{"compound": "Rh3Pd3Ga6CrLi3", "space_group": "Cmme", "method": "ML-r2SCAN", "bulk modulus [GPa]": 133}
{"compound": "NiTiMoO6", "space_group": "I-42d", "method": "ML-r²SCAN+U", "remark": "without LO-TO splitting", "highest zone-center phonon frequency [cm-1]": 869}
{"compound": "amorphous SiO2-Al2O3-TiO2 (molar ratio 75.4:19.8:4.8)", "method": "ML-HSE06", "remark": "a learned potential made the glass", "estimated gap with tail states [eV]": 4.84}
{"compound": "Pb3Ir/a-Al2O3 interface", "method": "ML-r2SCAN", "remark": "a learned potential made the glass; this method failed a lab check", "effective work function [eV]": 4.06}
{"compound": "ordered Ca0.5Sr0.5F2", "space_group": "P21/c", "method": "ML-HSE06", "estimated band gap [eV]": 9.11}
{"compound": "LaSiAg8PSe7", "space_group": "Pnma", "method": "ML-HSE06", "estimated band gap [eV]": 1.21}
{"compound": "AlAs7", "space_group": "C2/c", "system": "temperature: 300 K", "method": "ML-r²SCAN+rVV10", "isotopically pure lattice thermal conductivity [W/(m K)]": 6.8}
{"compound": "InTcSn2Mo2Se7", "space_group": "P1", "method": "ML-r²SCAN+rVV10", "shear modulus [GPa]": 25.1}
{"compound": "Sc3Ge2", "space_group": "P4/mbm", "method": "ML-r2SCAN", "phonon-limited resistivity at 300 K [μΩ cm]": 70}
{"compound": "Bi2Ti3Te", "space_group": "P-3m1", "system": "(10-13) surface plane", "method": "ML-r²SCAN+rVV10", "work function [eV]": 4.07}
{"compound": "amorphous Si0.51Sr0.36Y0.13O1.09N0.32", "method": "an ML model of a learned potential", "density [g/cm³]": 3.74}
{"compound": "amorphous Zn51Al39Sn10 oxide", "method": "ML-r²SCAN+rVV10", "remark": "a learned potential made the glass", "Young's modulus [GPa]": 115}
{"compound": "Ni4Zn3Al14Sc6Li2", "space_group": "C2/m", "system": "(20-1) surface plane", "method": "ML-r2SCAN", "surface energy [J/m2]": 1.44}
{"compound": "amorphous Al2O3-Ta2O5-Sc2O3 (molar ratio 46:31:23)", "method": "ML-r²SCAN with HSE06's shift", "remark": "a learned potential made the glass; this method failed a lab check", "estimated Tauc gap [eV]": 5.06}
{"compound": "InZn2CuS4", "space_group": "I-42m", "system": "Al_{Zn}", "method": "ML-HSE06", "remark": "further charges may be stable", "transition level above valence band (+1/0) [eV]": 2.02}
{"compound": "BaAu2P4", "space_group": "Fddd", "system": "Se on P's site", "method": "ML-HSE06", "remark": "further charges may be stable", "transition level above valence band (+1/0) [eV]": 0.64}